Estimated by a model fitted to DFT

formula; method; remark; work of separation [J/m²]
P4/mmm BaNb4O6(001)/R-3m B13C2(01-15) interface; ML-r2SCAN+rVV10; -; 1.46
Fm-3m Co(110)/Pnma ScAlO3(100) interface; ML-r2SCAN+rVV10; this method failed a lab check: work of separation; 1.97
Pm-3m ScRh3(111) on R-3m MgB9N(0001); ML-r2SCAN+rVV10; this method failed a lab check: work of separation; 5.19
R-3m Pt2Te3(0001)/Pm-3m ScPt(110) interface; ML-r2SCAN+rVV10; -; 1.3
P6_3/mmc Nd(0001)/P4_2/mnm MgF2(101) interface; ML-r2SCAN+rVV10; this method failed a lab check: work of separation; 0.64
I4/mcm Mo5Si3(110)/P6_3/mmc Ru(10-10) interface; ML-r2SCAN+rVV10; -; 5.07
Im-3m Ta(110) on P63/mmc Nd(0001); ML-r2SCAN+rVV10; -; 3.01
Cmc2_1 HfGeTe4(010)/Pm-3m KMgH3(110) interface; ML-r2SCAN+rVV10; -; 0.49
Ru(0001) in contact with ZrO2-terminated BaZrO3(001); ML-r2SCAN+rVV10; this method failed a lab check: a work of adhesion's change between two substrates; 1.43
P3221 SiO2(01-11) on F-43m ZrCoBi(110); ML-r2SCAN+rVV10; -; 1.69
P4/mbm Hf3Ge2(111)/C2/m As2Te3(100) interface; ML-r2SCAN+rVV10; this method failed a lab check: work of separation; 2.34
Fm-3m LiCl(100) on Fm-3m BaSe(100); ML-r2SCAN+rVV10; -; 0.31
Im-3m W(100)/P-3m1 CaI2(0001) interface; ML-r2SCAN+rVV10; this method failed a lab check: work of separation; 0.5
P6_3/mmc Ti(10-11)/P6_3/mmc Pt2Si3(0001) interface; ML-r2SCAN+rVV10; -; 4.08
Im-3m W(100) on Fm-3m AgBr(100); ML-r2SCAN+rVV10; this method failed a lab check: work of separation; 2
I4_1/amd Mo2N(001)/I4/m Hf5Te4(110) interface; ML-r2SCAN+rVV10; -; 1.78